A fitted model's guesses (not simulated directly).

| compound | functional | remark | ΔEc (insulator minus the semiconductor) [eV] |
|---|---|---|---|
| a-PrNbO₄/4H-SiC interface | ML-r2SCAN with hybrid band edges | a learned potential made the glass; this method failed a lab check; 4f levels left out | -0.13 |